Q: What does ML-DFT (r2SCAN) give for Sc3BiO6 (Cmc21)?
A: The estimated derivative of the smallest direct gap with respect to ln V is 2.18 eV.